Predictions of a model fitted to DFT for materials that may not exist (not calculations).

Ti3Ni/a-Al2O3 interface by ML-DFT-r2SCAN (remark: a learned potential made the glass; this method failed a lab check) => effective work function 3.73 eV
orthorhombic K3Na2Ca3PCl8 (space group Immm) by ML-r2SCAN+rVV10 => hole effective mass 1.45 m0
tetragonal NaLaNb2O7 (space group I-4m2), N_O defect, under the most favorable growth conditions for the defect by ML-r2SCAN with HSE06 band edges (remark: further charges may be stable) => formation energy for E_F in the middle of the band gap 2.27 eV
ZnSnO3 (space group R3c), N on Sn's site by ML-DD-RSH-CAM (remark: further charges may be stable) => trap level E_t − E_v (+/0) 2.66 eV
a-Hf0.8Ba0.2O1.8 gate dielectric on GaN by ML-r2SCAN with hybrid band edges (remark: a learned potential made the glass; this method failed a lab check) => barrier height for electrons going from GaN to Hf0.8Ba0.2O1.8 1.99 eV
monoclinic InGa2As3 (space group Cc), Ga_i defect by ML-r2SCAN+rVV10 with HSE06 band edges (remark: further charges may be stable) => trap level E_t − E_v (+/0) 1.00 eV
non-crystalline Y2O3–PbO–Al2O3 (39.5 mol% Y2O3, 45 mol% PbO, 15.5 mol% Al2O3) by ML-r2SCAN+rVV10 (remark: a learned potential made the glass) => Young's modulus 73 GPa
Ga4CO4 (space group P-6m2) by ML-DFT-HSE06 => estimated energy gap 3.09 eV
non-crystalline Ta2O5–SiO2–Al2O3 (38.6 mol% Ta2O5, 57.1 mol% SiO2, 4.3 mol% Al2O3) by ML-DFT-HSE06 (remark: a learned potential made the glass) => estimated energy gap including band tails 4.92 eV
Pbam PbZrO3(001) on Pbcn AlTaO4(010) by ML-r2SCAN+rVV10 (remark: this method failed a lab check) => ideal work of separation 2.11 J/m²
monoclinic CsAgBi2S4 (space group C2/m) by ML-r2SCAN+rVV10 => hole effective mass 0.87 m0
rhombohedral ScCr2B2N2 (space group R-3m) by ML-DFT-PBEsol => electron-phonon resistivity at 300 K 40.0 μΩ cm
HfOGa (space group Fmmm) by ML-DFT-r2SCAN => intraband plasma frequency 4.52 eV
Fe2TiGe (space group Fm-3m), (110) surface by ML-DFT-r2SCAN => surface energy σ 2.54 J/m²
monoclinic CsLaP2S6 (space group P2_1/c) by ML-r2SCAN+rVV10 => shear modulus of elasticity 11.9 GPa
Sr2AuSn (space group Cmmm) by ML-DFT-r2SCAN => intraband plasma frequency 3.93 eV
triclinic C13H13NO (space group P-1) by ML-DFT-r2SCAN => ε(0) 3.87
orthorhombic Sc4TlS2 (space group Cmcm) by ML-r2SCAN+rVV10 => estimated energy gap 0.00 eV
La2HfO5 (space group P21/c) by ML-r2SCAN, quasi-harmonic to first order => mean linear thermal expansion coefficient at 300 K from r2SCAN 7.1 ×10⁻⁶ K⁻¹
tetragonal Li2RaZrF8 (space group I-4) by ML-PBE0 (remark: without LO-TO splitting) => highest Γ-point phonon frequency 552 cm^-1
ZnGe2 (space group R-3m), Zn migration by the interstitial mechanism, path: the easiest by ML-r2SCAN on a learned potential's paths => migration energy 0.19 eV
P-6m2 LiPd(10-10) on Pnma LaScO3(001) by ML-r2SCAN+rVV10 (remark: this method failed a lab check) => ideal work of separation 1.60 J/m²
monoclinic ordered Al0.75Ga0.25N (space group Cm) by ML-DFT-r2SCAN (remark: without LO-TO splitting) => highest Γ-point phonon frequency 756 cm^-1
amorphous Sb22Si13S57Te8 by ML-r2SCAN+D3 (remark: a learned potential made the glass) => formation energy per atom -0.35 eV atom⁻¹
monoclinic CuInZrSe3 (space group P2_1/m), zirconium–copper anti-site defect pair, charge: 0 by ML-DFT-r2SCAN => E_f (close antisite pair) 2.42 eV
cubic Rb2Eu3CdIrO6 (space group Pm-3m) by ML-DFT-r2SCAN => shear modulus of elasticity 47.4 GPa
crystalline Ir3Nb/a-Al2O3 interface by ML-DFT-r2SCAN (remark: a learned potential made the glass; this method failed a lab check) => effective work function 4.87 eV
SrSe (space group Fm-3m), Li on Sr's site by ML-r2SCAN+rVV10 with HSE06 band edges (remark: further charges may be stable) => trap level E_t − E_v (0/−) 0.46 eV
Zn solute in hcp Co at 500 K by ML-DFT-r2SCAN => grain-boundary segregation free energy ΔG_seg -0.13 eV
tetragonal MoO(AsO4) (space group P4/n) by ML-DFT-HSE06 => estimated energy gap 2.82 eV
Cu3Au (111) deposited on Sr-terminated orthorhombic perovskite-structured SrHfO3 (010) by ML-r2SCAN+rVV10 with HSE06 band edges => Schottky barrier Φ_n 2.83 eV
cubic Hg4SiTe6 (space group P2_13), temperature: 300 by ML-r2SCAN+rVV10 => isotropic average of the lattice thermal conductivity tensor at 300 K without isotopic disorder (phonon Boltzmann equation, r2SCAN meta-GGA) 0.297 W m-1 K-1